amorphous antimony-tellurium-selenium (65 at.% Sb, 25 at.% Te and 10 at.% Se) by ML-r2SCAN+rVV10 (remark: a learned potential made the glass) → mass density (ρ) 5.97 g/cc
copper(I) antimonide (Cu$_{3}$Sb) in P6$_{3}$/mmc, No. 194 by ML-r2SCAN+rVV10 → incompressibility 121 GPa